Rough figures, taken from calculations and perturbed at random.

Next is In2Se3-tet on PtSeTe, where approximate r²SCAN+rVV10 with HSE06 band edges puts the electron barrier from the lower sheet into the upper at -0.39 eV.
Applied to interstitial N (N_i) in w-AlN, approximate HSE gives the transition level above valence band (0/-1) as 2.2 eV.
According to approximate r²SCAN, the segregation energy per defect for a Σ5(310) GB in W with Si substituted at the compressed site equals -0.27 eV.
For B substituting for Ga or In at the In0.5Ga0.5As/InP(001) interface (1.43×10¹⁴ atoms/cm²), approximate HSE gives the energy relative to the main interface site (in place of In, in the first atomic layer of InP) as 0.05 eV.
In this work, the shift of the electron barrier for gallium incorporated in the film on the silicon site surrounded by 6 titanium and 3 silicon atoms (site 5) in sample 2 of silicon contacted with amorphous Ti0.50Si0.50 at the approximate r²SCAN (VASP, unrelaxed, k points: 4) level is about 0.06 eV.
Here the solute-vacancy binding energy (positive if they attract) for diffusion of Au-site Zr via Au vacancies in fcc Au is given by approximate r²SCAN as about 0.0 eV.
Our approximate HSE estimate of the metastable transition level below conduction band (+2/+1) for a defect pair of C replacing N and C replacing N (C_N–C_N) in sinoite (Si2N2O) is 5.41 eV.
When a defect pair of Ge replacing Al and Zr replacing Al (Ge_Al–Zr_Al) in w-AlN (remark: the host may rearrange around Ge_Al–Zr_Al(-2)) is treated with approximate HSE, the transition level below conduction band (-1/-2) is about 0.58 eV.
The approximate HSE result for the binding energy (positive if they attract) (Mg_Al(-1) + Y_Al(0) → Mg_Al–Y_Al(-1)) of a defect pair of Mg replacing Al and Y replacing Al (Mg_Al–Y_Al) in alpha-Al2O3 is 0.31 eV.
For B substituting for Si in plane 2 (site 2, 4 Si neighbors) at the a-Ni0.50Si0.50/Si interface, sample 3, approximate r²SCAN (VASP, relaxed) gives the shift of the electron barrier as about 0.33 eV.
With the approximate r²SCAN (VASP, on a learned potential's structure, cutoff ev: 450, mesh ang: 32, semicore: True) functional, the segregation energy per defect for the Σ13(510) boundary of Mo with C segregated to both interstitial position 1 and the compact substitutional site works out to about -1.22 eV.
According to approximate r²SCAN+rVV10, the work of separation for the hexagonal Nb3S4 (10-10)/tetragonal Pb2ZrTiO6 (100) [perovskite (110)] interface (remark: this method failed a lab check: work of separation) equals about 2.17 J/m².
Within the approximate r²SCAN approximation, the migration barrier (in all three dimensions) for Ge migration by the interstitial mechanism in BN (F-43m, zinc-blende, charge 0) takes the value 6.35 eV.
The shift of the band offsets (In0.5Al0.5As less InP) obtained with approximate r²SCAN for Ga substituting for Al or In at the In0.5Al0.5As/InP(001) interface (1.43×10¹⁴ atoms/cm²) is -0.01 eV.
For Ag interstitial migration in α-quartz SiO2 (q = 0, unpaired electrons: 1) (remark: The lowest form's or the saddle's largest moves, in the smaller cell and then in HSE06, add up to over 0.8 Å, so HSE06's value is less sure), approximate r²SCAN gives the upper bound on the migration barrier (in all three dimensions) as about 0.67 eV.
